Machine-learning estimates, not calculations

* 4H-SiC, Ni on C's site next to S on Si's site: surrogate HSE06 binding energy when E_F lies at the conduction band's bottom 1.96 eV
* diamond cubic Si (Fd-3m), single Au atom replacing Si directly beside an interstitial Ni atom: estimated HSE06 (remark: shallow levels aren't counted) transition level for 0/-1 relative to the VBM 0.61 eV
* CaF2 (Fm-3m), interstitial Zr diffusion, fluorite-type, charge +2: surrogate HSE06 migration energy 2.21 eV
* wurtzite AlN, Cl on the N sublattice next to Ca substituting for Al: ML-HSE06 energy gain upon Ca_Al(-1) + Cl_N(+1) → Ca_Al–Cl_N(0) 0.95 eV
* θ-Al2O3 (C2/m), substitutional Se on the O sublattice next to a C_i interstitial: ML-estimated HSE06 defect-pair binding energy for Se_O(0) + C_i(+1) → Se_O–C_i(+1) 0.4 eV
* BN (F-43m), complex of a F_i interstitial and a Fe_i interstitial: ML-estimated HSE06 (remark: shallow levels aren't counted) 0/-1 level, VBM-referenced 5.04 eV
* SiO2, interstitially diffusing Cu, q = 0, α-quartz: estimated r2SCAN long-range migration barrier 0.14 eV
* bixbyite Sc2O3, As on interstitial sites carrying total charge -1: estimated r2SCAN hopping barrier for long-range diffusion 1.25 eV
* monoclinic HfO2, As on Hf's site next to P on O's site: ML-predicted HSE06 binding energy (positive if they attract) (As_Hf(+1) + P_O(+5) → As_Hf–P_O(+6)) 0.54 eV
* cubic GaP, nearest-neighbour configuration of the Hf-on-Ga substitution and a single Se atom replacing P: estimated HSE06 neutral binding energy 0.02 eV
* wurtzite GaN (P63mc), Se substituting for N next to the B-on-Ga substitution: ML-estimated HSE06 pair binding energy (B_Ga(0) + Se_N(+1) → B_Ga–Se_N(+1)) 0.83 eV
* hexagonal La2O3 (P-3m1), Be interstitial next to the Nb_La substitutional defect: surrogate HSE06 Fermi-level-dependent binding energy at the conduction band's bottom 0.82 eV
* β-Si3N4, La interstitial in the +1 charge state: estimated HSE06 kinetic barrier to long-range diffusion 0.38 eV
* wurtzite ZnO (P63mc), N_O substitutional defect immediately neighbouring Zr substituting for Zn: ML-estimated HSE06 (remark: shallow levels aren't counted) E(+2/+1) − E_VBM 0.06 eV
* 2H-WS2 (P63/mmc), complex of an extra Cu atom between lattice sites and one O atom in place of a host S atom at nearest-neighbour separation: ML-predicted HSE06 (remark: shallow levels aren't counted) +1/0 charge-state transition energy above the VBM 1.23 eV
* zircon-type HfSiO4, complex of a Be_Hf substitution and a H_i interstitial: ML-estimated HSE06 (remark: shallow levels aren't counted) transition level above valence band (+2/+1) 0.08 eV
* bixbyite Y2O3, Te on O's site next to Ti on Y's site: ML-HSE06 stabilization energy of the pair in Te_O(+4) + Ti_Y(+1) → Te_O–Ti_Y(+5) 0.35 eV
* Hf0.5Zr0.5O2 in hafnia's polar orthorhombic form, with Hf and Zr in alternate (001) planes, In atom occupying a Hf site next to Se substituting for O: surrogate HSE06 equilibrium binding energy at mid-gap 0.42 eV
* beta-Ga2O3 (C2/m), Zr-on-Ga substitution next to substitutional Te on the O site: surrogate HSE06 neutral binding energy -0.23 eV
* bixbyite In2O3 (Ia-3), nearest-neighbor pair of a vacancy on the oxygen site and tungsten on the indium site: ML-HSE06 (remark: shallow levels aren't counted) distance of the +3/+2 level below the conduction band 0.31 eV
* MgO, substitutional Ba on the Mg sublattice diffusing with a Mg vacancy [-2], rock-salt: ML-HSE06 diffusion barrier 2.6 eV
* 2H-WSe2, Fe on W's site next to interstitial N: ML-estimated HSE06 binding energy (positive if they attract) (Fe_W(0) + N_i(+1) → Fe_W–N_i(+1)) 0.55 eV
* anatase TiO2, single Ba atom replacing Ti paired with a single Hf atom replacing Ti at nearest-neighbour distance: ML-predicted HSE06 fixed-charge binding energy (q = -2) -0.06 eV
* MoS2 (P63/mmc), migration of interstitial strontium, bulk 2H, charge +2: ML-estimated HSE06 energy barrier for diffusion (excluding formation) 1.44 eV
* zinc-blende GaAs, Be on Ga's site next to interstitial Cr: ML-HSE06 neutral-state association energy 1.55 eV
* zircon-type ZrSiO4, B on Si's site next to P on Zr's site: surrogate HSE06 (remark: shallow levels aren't counted) +1/0 charge-state transition energy above the VBM 0.99 eV
* Y3Al5O12 (Ia-3d), interstitial Cu atom [0], garnet: ML-r2SCAN hopping barrier for long-range diffusion 0.33 eV
* SiGe, ordered as zinc blende (the real alloy is random), Se on Si's site next to interstitial O: ML-predicted HSE06 binding energy (positive if they attract) (between neutral defects) 0.3 eV
* BAs, diffusing H interstitials [-1], zinc-blende: surrogate r2SCAN diffusion barrier 1.08 eV
* zinc-blende InP, one As atom in place of a host In atom with one Li atom in place of a host In atom as its nearest neighbour: surrogate HSE06 (remark: shallow levels aren't counted) location of ε(0/-1) above the valence band edge 1.15 eV
* C (Fd-3m), La migration by the interstitial mechanism, diamond-cubic, charge +1: estimated r2SCAN migration energy 3.33 eV
* tetragonal SrTiO3, Si on Ti's site next to interstitial N: ML-predicted HSE06 reaction energy gain for Si_Ti(0) + N_i(+2) → Si_Ti–N_i(+2) 0.41 eV